These calculated values have been blurred a little, so none is exact

Calculations on B on Si's site next to Ga on Si's site in 4H-SiC (P63mc) with approximate HSE06 yield an ε(0/−1) − Ev of 0.46 eV. Calculations on the calcium-calcium pair (Ca_Al–Ca_Al) in alpha-aluminum oxide with approximate HSE06 (remark: the host may rearrange around Ca_Al–Ca_Al(+2)) yield an E_bind (energy released on pairing) for Ca_Al^+1 + Ca_Al^+1 → (Ca_Al–Ca_Al)^+2 of 0.73 eV. With approximate HSE06, we obtain for Ti on Hf's site next to interstitial O in monoclinic HfO2 (P21/c) an ε(+1/0) − Ev of 0.93 eV. With approximate HSE06, we obtain for the beryllium-hydrogen pair (Be_Al–H_i) in wurtzite aluminum nitride (P6_3mc, No. 186) an E_bind (energy released on pairing) for Be_Al^-1 + H_i^+1 → (Be_Al–H_i)^0 of 2.03 eV.